A fitted model's guesses (not simulated directly).

Q: What does ML-r²SCAN+rVV10 give for a NiGe (001) (Pnma)/GaAs (110) (F-43m) stack, lattice match 2 (remark: this method failed a lab check)?
A: The work of separation (WoS) is 1.27 J m-2.

Task: estimate the ML-DFT (r2SCAN) result for monoclinic Al3In4Te2Ir2Pd12 (P2_1/m, monoclinic).
Answer: incompressibility 131 GPa